Formula, Symmetry, System, Theory, Percent of heat-carrying phonon scattering due to four-phonon processes
NaCuAsO4, P21/c, at 300 K, ML-r2SCAN+U, 16.4
ordered Sc0.125Ga0.875N, "Cm, No. 8", T = 300 K, ML-r²SCAN, 3.19
CsGdSe2, R-3m, at 300 K, ML-r2SCAN+rVV10, 12.3
MgAgScS3, "P21/m, No. 11", T = 300 K, ML-r²SCAN, 21.4
KCa(CO3)F (potassium calcium carbonate fluoride), "P-62m, No. 189", T = 300 K, ML-r²SCAN, 35.0
CaSnF6, "P-31c, No. 163", T = 300 K, ML-r²SCAN, 30.2
Rb4Be3O5, "C2/c, No. 15", T = 300 K, ML-r²SCAN, 21.1
K2NiSe2, "Ibam, No. 72", T = 300 K, ML-r2SCAN+rVV10, 10.8
Li2PtO2, Cmc21, at 300 K, ML-r²SCAN, 9.9
La2O3 (lanthanum oxide), "C2/m, No. 12", T = 300 K, ML-r²SCAN, 13.7
MgSb2Se4, C2/m, at 300 K, ML-r2SCAN+rVV10, 7.3
CuAsGeSe4, "I-4, No. 82", T = 300 K, ML-r²SCAN, 12.4
BaCaZnP2, "Cmc21, No. 36", T = 300 K, ML-r2SCAN+rVV10, 6.5
ordered Sn0.25Ge0.75Se, "R3m, No. 160", T = 300 K, ML-r2SCAN+rVV10, 11.2
NaReO4 (sodium perrhenate), "P21/c, No. 14", T = 300 K, ML-r²SCAN, 25.9
Ga2SeS2, "R-3m, No. 166", T = 300 K, ML-r2SCAN+rVV10, 9.3
BaCa2Si3O9, "C2, No. 5", T = 300 K, ML-r²SCAN, 8.8
MgCaTi2O6, "R3, No. 146", T = 300 K, ML-r²SCAN, 4.33
CsEu2F7, "Cmmm, No. 65", T = 300 K, ML-r²SCAN, 19.3
SrTa4O11, P6322, at 300 K, ML-r²SCAN, 16.7
CeVO4I, C2/m, at 300 K, ML-r²SCAN, 14.4
CuUO4 (copper uranate), "P21/c, No. 14", T = 300 K, ML-r²SCAN, 6.5
Ni2FeTaO6, R3, at 300 K, ML-r2SCAN+U, 3.93
Ca2Mg2GeSi, P4mm, at 300 K, ML-r²SCAN, 7.4
K2LiInP2, Ibam, at 300 K, ML-r2SCAN+rVV10, 8.2
Ni2(SeO3)F2, "Pnma, No. 62", T = 300 K, ML-r2SCAN+U, 4.93
Cs2AgMnF6, I4/mmm, at 300 K, ML-r2SCAN+U, 19.8
RbInTe2, "I4/mcm, No. 140", T = 300 K, ML-r2SCAN+rVV10, 12.0
Y3NS3, "Pca21, No. 29", T = 300 K, ML-r²SCAN, 7.9
TaZrO4, "P-1, No. 2", T = 300 K, ML-r²SCAN, 3.32
Sr2MgTe2, "Cmc21, No. 36", T = 300 K, ML-r2SCAN+rVV10, 8.9
InLaO4, P2/c, at 300 K, ML-r²SCAN, 5.39